Estimates from a network trained on simulations for real and hypothetical materials.

## LiSSiN (space group R3m)
ML-r2SCAN meta-GGA results
maximum longitudinal piezoelectric strain constant: 3.9 pC/N

## MoNb12O33 (space group C2)
ML-r2SCAN meta-GGA results
maximum longitudinal piezoelectric strain constant: 5.0 pC/N

## RbSmGeSe4 (space group P21)
ML-r2SCAN+rVV10 and r2SCAN results
maximum longitudinal piezoelectric strain constant: 4.1 pC/N

## Cd(OH)F (cadmium hydroxyfluoride) (space group P212121)
ML-r2SCAN meta-GGA results
maximum longitudinal piezoelectric strain constant: 2.6 pC/N

## Zn7MnIn16O32 (space group P-43m)
ML-r2SCAN meta-GGA results
maximum longitudinal piezoelectric strain constant: 0.7 pC/N

## Ca2Mn3O8 (space group P63mc)
ML-r2SCAN+U and HSE06 results
maximum longitudinal piezoelectric strain constant: 3.9 pC/N

## As2Hg (space group Pna21)
ML-r2SCAN meta-GGA results
maximum longitudinal piezoelectric strain constant: 2.5 pC/N

## BeGa2S2Se2 (space group C2)
ML-r2SCAN meta-GGA results
maximum longitudinal piezoelectric strain constant: 1.4 pC/N

## Al7Ga6Sb13 (space group R3)
ML-r2SCAN+rVV10 and r2SCAN results
maximum longitudinal piezoelectric strain constant: 2.1 pC/N

## MgMo2O6 (space group Pmn21)
ML-r2SCAN+U and HSE06 results
maximum longitudinal piezoelectric strain constant: 22.1 pC/N

## As2B5Sb3 (space group C2)
ML-r2SCAN meta-GGA results
maximum longitudinal piezoelectric strain constant: 1.2 pC/N

## CaMnO6Pb2 (space group P42mc)
ML-r2SCAN+U and HSE06 results
maximum longitudinal piezoelectric strain constant: 8.1 pC/N

## IrO13Po2Sr3V2 (space group C2)
ML-r2SCAN+U and HSE06 results
maximum longitudinal piezoelectric strain constant: 11.6 pC/N

## BiO8V2Y (space group I-4m2)
ML-r2SCAN meta-GGA results
maximum longitudinal piezoelectric strain constant: 2.0 pC/N

## Ni(IO3)2 (nickel iodate) (space group P21)
ML-r2SCAN and HSE06 results
maximum longitudinal piezoelectric strain constant: 48.9 pC/N

## Cu2I3SSiSn (space group Cm)
ML-r2SCAN+rVV10 and r2SCAN results
maximum longitudinal piezoelectric strain constant: 10.0 pC/N

## CrLaMgO6Ti (space group Pc)
ML-r2SCAN+U and HSE06 results
maximum longitudinal piezoelectric strain constant: 2.0 pC/N

## ScNbO4 (scandium niobate) (space group C2221)
ML-r2SCAN meta-GGA results
maximum longitudinal piezoelectric strain constant: 1.3 pC/N

## AsBe2GaO6 (space group R3)
ML-r2SCAN meta-GGA results
maximum longitudinal piezoelectric strain constant: 1.3 pC/N

## Al3CsO5 (space group Pna21)
ML-r2SCAN meta-GGA results
maximum longitudinal piezoelectric strain constant: 5.0 pC/N

## BeCdSe2 (space group Cm)
ML-r2SCAN meta-GGA results
maximum longitudinal piezoelectric strain constant: 1.5 pC/N

## BiO6ScTe (space group P42nm)
ML-r2SCAN+U and HSE06 results
maximum longitudinal piezoelectric strain constant: 4.9 pC/N

## B4Ba3F4O16Sr9 (space group P422)
ML-r2SCAN meta-GGA results
maximum longitudinal piezoelectric strain constant: 0.4 pC/N

## Zn3DyVO7 (space group Iba2)
ML-r2SCAN+U and HSE06 results
maximum longitudinal piezoelectric strain constant: 7.7 pC/N